- Sc (0001) coating on MoO$_2$ (010): ML-r²SCAN+rVV10 (remark: this method failed a lab check) W$_{sep}$ 4.3 J m-2
- Mo (110) coating on LaPO$_4$ (010): ML-r²SCAN+rVV10 (remark: this method failed a lab check) W$_{sep}$ 0.9 J m-2
- Ni (111) coating on VC (110): ML-r²SCAN+rVV10 (remark: this method failed a lab check) W$_{sep}$ 4.8 J m-2
- La(001) on Sn-ended Zr2SnC(0001) (211 MAX structure): ML-r²SCAN+rVV10 (remark: this method failed a lab check) W$_{sep}$ 2.5 J m-2
- Cu (001) coating on MoB (110): ML-r²SCAN+rVV10 (remark: this method failed a lab check) W$_{sep}$ 3.4 J m-2
- TiAl(101) on SiO2(111) (α-cristobalite structure): ML-r²SCAN+rVV10 (remark: this method failed a lab check) W$_{sep}$ 1.1 J m-2
- Pb (111) coating on TaN-terminated ε-TaN-type TaN (0001): ML-r²SCAN+rVV10 (remark: this method failed a lab check) W$_{sep}$ 1.1 J m-2
- Ag (111) coating on LiTaO$_3$ (10−10): ML-r²SCAN+rVV10 (remark: this method failed a lab check) W$_{sep}$ 0.6 J m-2
- AgMg(110) on TiO2(101) (rutile structure): ML-r²SCAN+rVV10 (remark: this method failed a lab check) W$_{sep}$ 1.4 J m-2
- Sb (0001) coating on ReB$_2$ (11−20): ML-r²SCAN+rVV10 (remark: this method failed a lab check) W$_{sep}$ 1.8 J m-2
- Be (0001) coating on V-terminated V$_3$Si (001): ML-r²SCAN+rVV10 (remark: this method failed a lab check) W$_{sep}$ 3.7 J m-2
- Ti (0001) coating on ZnTiO$_3$ (10−14): ML-r²SCAN+rVV10 (remark: this method failed a lab check) W$_{sep}$ 3.4 J m-2
- Fe (110) coating on YPO$_4$ (100): ML-r²SCAN+rVV10 (remark: this method failed a lab check) W$_{sep}$ 1.0 J m-2
- Pb(001) on BaF2(110) (fluorite structure): ML-r²SCAN+rVV10 (remark: this method failed a lab check) W$_{sep}$ 0.2 J m-2
- Ni (001) coating on Ti-terminated Ti$_2$AlC (0001): ML-r²SCAN+rVV10 (remark: this method failed a lab check) W$_{sep}$ 5.6 J m-2
- Tl (0001) coating on Y$_2$O$_3$ (110): ML-r²SCAN+rVV10 (remark: this method failed a lab check) W$_{sep}$ 0.7 J m-2